Values estimated by a neural network for possibly hypothetical materials (not simulated directly):

With ML-r2SCAN+rVV10, we obtain for a (210)-oriented surface of CdIn3BiTe7 in P212121 an ionization potential of 5.40 eV.
With ML-r2SCAN meta-GGA, we obtain for the (110) surface of CuIn5S8 in F-43m an ionization potential of 5.69 eV.
With ML-r2SCAN meta-GGA, we obtain for a (001)-oriented surface of SrCaHgSn in P4/nmm an ionization potential of 2.88 eV.
With ML-r2SCAN+rVV10, we obtain for a (310)-oriented surface of Bi2TiO5 in Cmc21 an ionization potential of 6.85 eV.
With ML-r2SCAN meta-GGA, we obtain for a (001)-oriented surface of Ca3Zn5Pt4O16 in P2 an ionization potential of 4.60 eV.
Calculations on the (110) surface of Mg3O2S in C2/m with ML-r2SCAN meta-GGA yield an ionization potential of 5.40 eV.
Calculations on a (010)-oriented surface of TaVGaAsO8 in P21/c with ML-r2SCAN meta-GGA yield an ionization potential of 7.16 eV.
With ML-r2SCAN meta-GGA, we obtain for a (11-26)-oriented surface of K6LaIrTa6O21 in R-3 an ionization potential of 3.86 eV.
Calculations on a (0001)-oriented surface of Hf2N2O in P63/mmc with ML-r2SCAN+rVV10 yield an ionization potential of 6.16 eV.
Calculations on a (041)-oriented surface of Ca2Sc2Ta2Nb6O19 in Cmcm with ML-r2SCAN meta-GGA yield an ionization potential of 3.63 eV.
With ML-r2SCAN+rVV10, we obtain for a (110)-oriented surface of Ag3Cd2H7 in Cmc21 an ionization potential of 5.46 eV.
With ML-r2SCAN+D4, we obtain for a (01-12)-oriented surface of Cu2ReCl6 in R-3 an ionization potential of 6.14 eV.
Calculations on a (101)-oriented surface of VAg14SbO12 in I41/amd with ML-r2SCAN meta-GGA yield an ionization potential of 5.55 eV.
Calculations on the (10-10) surface of Mg2Sn(CN2)N2 in P-3m1 with ML-r2SCAN meta-GGA yield an ionization potential of 4.59 eV.
Calculations on a (11-20)-oriented surface of Be3AlN3 in R-3 with ML-r2SCAN meta-GGA yield an ionization potential of 5.15 eV.
Calculations on a (001)-oriented surface of C18H4F10N2O in P1 with ML-r2SCAN+rVV10 yield an ionization potential of 6.09 eV.
With ML-r2SCAN meta-GGA, we obtain for a (10-10)-oriented surface of RbLaO2 in P63/mmc an ionization potential of 3.26 eV.
Calculations on a (11-1)-oriented surface of Ag2MoO2(PO4) in C2/c with ML-r2SCAN meta-GGA yield an ionization potential of 5.64 eV.
With ML-r2SCAN+rVV10, we obtain for a (001)-oriented surface of Cs2CdPuTe4 in I-42m an ionization potential of 3.00 eV.
Calculations on a (010)-oriented surface of S7O6F30 in P-1 with ML-r2SCAN+rVV10 yield an ionization potential of 9.51 eV.
Calculations on a (110)-oriented surface of GaAlBN3 in P1 with ML-r2SCAN+rVV10 yield an ionization potential of 5.85 eV.
With ML-r2SCAN+rVV10, we obtain for a (001)-oriented surface of CsCoInAs2 in I-4m2 an ionization potential of 1.29 eV.
With ML-r2SCAN+rVV10, we obtain for the (102) surface of Ag3VS4 in I-42m an ionization potential of 5.97 eV.
With ML-r2SCAN meta-GGA, we obtain for the (111) surface of Li4IrO5 in P-1 an ionization potential of 5.06 eV.